Surrogate-model predictions

At the ML-estimated r²SCAN+rVV10 level, Al (001) on top of OsB₂ (210) (remark: this method has passed no lab check, and failed one on pairs that react) shows a work of separation of 2.74 J m-2. According to ML-estimated r²SCAN+rVV10, Cu₃Sn (001) [Pmmn] grown on SrSe (100) [Fm3̄m] (remark: this method failed a lab check: work of separation) has a work of separation of 0.7 J m-2. According to ML-estimated r²SCAN+rVV10, Ar (100) [Fm3̄m] grown on Ge₂As₂Te₅ (0001) [P3̄m1] has a work of separation of 0.16 J m-2. According to ML-estimated r²SCAN+rVV10, Cccm SrGa2Te4(110) on Pnma Ca3SiO(110) has a work of separation of 1.54 J m-2. According to ML-estimated r²SCAN+rVV10, K₂Te (110) [Fm3̄m] grown on Li₃Sb (110) [Fm3̄m] has a work of separation of 0.45 J m-2. According to ML-estimated r²SCAN+rVV10, Cu (111) on top of W-terminated W₂B (001) (remark: this method has passed no lab check, and failed one on pairs that react) has a work of separation of 4.38 J m-2. At the ML-estimated r²SCAN+rVV10 level, LaZn (100) [Pm3̄m] grown on TmNiSb (110) [F4̄3m] (remark: this method failed a lab check: work of separation) shows a work of separation of 2.21 J m-2. At the ML-estimated r²SCAN+rVV10 level, Fm-3m Co2FeGa(111) on Cmcm ZrTe5(010) shows a work of separation of 1.62 J m-2. At the ML-estimated r²SCAN+rVV10 level, PdHg (101) [P4/mmm] grown on AgCu₂PS₄ (010) [Pmn2₁] (remark: this method failed a lab check: work of separation) shows a work of separation of 0.84 J m-2. At the ML-estimated r²SCAN+rVV10 level, Fd-3m LaRh2(100) on R-3m HgIn(01-12) shows a work of separation of 2.45 J m-2. According to ML-estimated r²SCAN+rVV10, Ti₃Al (0001) [P6₃/mmc] grown on Zr₃AlN (001) [Cmcm] has a work of separation of 3.36 J m-2. According to ML-estimated r²SCAN+rVV10, Nb₃Sn (100) [Pm3̄n] grown on Cu₂ZnSnS₄ (100) [I4̄] (remark: this method failed a lab check: work of separation) has a work of separation of 2.72 J m-2. According to ML-estimated r²SCAN+rVV10, Ni₃B (011) [Pnma] grown on Ba₃SiO₅ (112) [I4/mcm] (remark: this method failed a lab check: work of separation) has a work of separation of 1.11 J m-2. According to ML-estimated r²SCAN+rVV10, Hf₅Te₄ (110) [I4/m] grown on Cu (111) [Fm3̄m] has a work of separation of 1.68 J m-2. At the ML-estimated r²SCAN+rVV10 level, Fm-3m Al(111) on P6/mmm YCu5(0001) shows a work of separation of 3.35 J m-2. According to ML-estimated r²SCAN+rVV10, Ru (0001) [P6₃/mmc] grown on HoHg (100) [Pm3̄m] has a work of separation of 3.76 J m-2. At the ML-estimated r²SCAN+rVV10 level, Al (100) [Fm3̄m] grown on NdPt₂ (100) [Fd3̄m] shows a work of separation of 3.59 J m-2. At the ML-estimated r²SCAN+rVV10 level, Cu (100) [Fm3̄m] grown on Ba₂MgWO₆ (100) [Fm3̄m] (remark: this method failed a lab check: work of separation) shows a work of separation of 1.23 J m-2. At the ML-estimated r²SCAN+rVV10 level, Co₂B (211) [I4/mcm] grown on La (100) [Fm3̄m] shows a work of separation of 3.78 J m-2. At the ML-estimated r²SCAN+rVV10 level, Cmcm Zr3AlN(021) on P42/mnm GeO2(110) (remark: this method failed a lab check: work of separation) shows a work of separation of 3.28 J m-2. According to ML-estimated r²SCAN+rVV10, F-43m InP(111)B on F-43m GaSb(111)B has a work of separation of 1.52 J m-2. At the ML-estimated r²SCAN+rVV10 level, Zn (0001) on top of NbSi₂ (0001) (remark: this method has passed no lab check, and failed one on pairs that react) shows a work of separation of 2.17 J m-2. At the ML-estimated r²SCAN+rVV10 level, Zn(0001) on Zr-ended SrZrO3(010) (orthorhombic perovskite structure) (remark: this method failed a lab check: a work of adhesion's change between two substrates) shows a work of separation of 0.81 J m-2. According to ML-estimated r²SCAN+rVV10, Nb₂B₃ (111) [Cmcm] grown on Nb₂C (100) [Pnma] has a work of separation of 4.28 J m-2. At the ML-estimated r²SCAN+rVV10 level, P63/mmc Nb4AlC3(0001) on Im-3m Ta(110) shows a work of separation of 5.18 J m-2. According to ML-estimated r²SCAN+rVV10, ScPt₃ (111) [Pm3̄m] grown on Pt₃Si (110) [C2/m] has a work of separation of 3.96 J m-2. At the ML-estimated r²SCAN+rVV10 level, TiAl (001) [P4/mmm] grown on Ba₂MgWO₆ (111) [Fm3̄m] (remark: this method failed a lab check: work of separation) shows a work of separation of 1.72 J m-2. According to ML-estimated r²SCAN+rVV10, TaMoN (001) [P4/nmm] grown on GeTe (100) [Fm3̄m] (remark: this method failed a lab check: work of separation) has a work of separation of 1.55 J m-2. According to ML-estimated r²SCAN+rVV10, TiC (100) [Fm3̄m] grown on SiO₂ (001) [I4̄2d] (remark: this method failed a lab check: work of separation) has a work of separation of 1.68 J m-2. According to ML-estimated r²SCAN+rVV10, TiGa₃ (001) [I4/mmm] grown on HfB₁₂ (100) [Fm3̄m] has a work of separation of 3.9 J m-2. At the ML-estimated r²SCAN+rVV10 level, Na(110) on Ti-ended CaTiO3(010) (orthorhombic perovskite structure) (remark: this method failed a lab check: a work of adhesion's change between two substrates) shows a work of separation of 1.16 J m-2. According to ML-estimated r²SCAN+rVV10, TiAl (101) [P4/mmm] grown on Nb₃Si₂ (111) [P4/mbm] has a work of separation of 3.64 J m-2.